## Ge2 N2 O1 (space group Cmc2<sub>1</sub>, orthorhombic), Ni<sub>Ge</sub> defect
ML-HSE results
remark: further charges may be stable
(-1/0) level relative to the valence band maximum: 1.2 eV

## B1 Hf1 O3 (space group P6<sub>3</sub>/mmc, hexagonal), (11-22) slab, from the bulk band edges
ML-r2SCAN+U results
ionization potential: 4.4 eV

## crystalline WRhN<sub>2</sub> on an a-HfO<sub>2</sub> substrate
ML-r²SCAN results
remark: a learned potential made the glass
W<sub>sep</sub> (unrelaxed): 2.0 J/m2

## junction between Ga<sub>0.4375</sub>In<sub>0.5625</sub>As and Al<sub>0.6875</sub>In<sub>0.3125</sub>As, (001) orientation, at the in-plane lattice constant of InP
ML-HSE06 with spin–orbit coupling results
remark: this method failed a lab check
valence band discontinuity ΔE<sub>v</sub> (positive if higher in the first layer): 0.3 eV

## ZrSe<sub>3</sub> monolayer/Re (0001) interface
ML-r2SCAN+rVV10 with HSE06 band edges results
remark: this method failed a lab check
electron injection barrier: 0.1 eV

## Cd1 In2 O4 (space group Imma, orthorhombic), (0 1 1) slab, from the bulk band edges
ML-r²SCAN results
ionization potential: 5.4 eV

## amorphous Si40Lu30B30 oxynitride with 38% N
ML-r2SCAN+rVV10 results
remark: a learned potential made the glass
formation energy: -2.3 eV/atom

## TiNi/ZnSe (001) Schottky contact
ML-r²SCAN results
interfacial energy γ: 0.2 J/m2

## MoSSe monolayer (S side down)/Au (100) interface
ML-r2SCAN+rVV10 with HSE06 band edges results
remark: this method failed a lab check
electron injection barrier: 0.5 eV

## ordered In<sub>0.4</sub>Ga<sub>0.6</sub>Sb (space group Pmn2<sub>1</sub>, orthorhombic), (2 1 0) slab
an ML model of the study of adsorption in HSE06+D4 (starting from r2SCAN+rVV10's structures) results
HSE06-D4 E<sub>ad</sub> of S: -0.2 eV

## F dissolved in Al at 400 K
ML-r²SCAN results
free energy change per solute atom on segregation from the bulk to grain boundaries: -0.8 eV

## GaTe monolayer/CoSi<sub>2</sub> (110) interface
ML-r2SCAN+rVV10 results
W<sub>ad</sub> (unrelaxed): 0.6 J/m2